ML estimates for real and hypothetical materials (not calculations):

Calculations on RbLiNdBr5 in C2/c with ML-r²SCAN with spin–orbit coupling yield a spin-splitting coefficient α_CB of 0.000 eV Å.
Calculations on K2SrTa2O7 in I4/mmm with ML-r²SCAN yield a formation energy with SOC of -3.0 eV/atom.